Rough figures, taken from calculations and perturbed at random

approximate HSE06 gives the Li_Al-Sc_Al pair in wurtzite AlN a E_B (neutral) of 0.54 eV.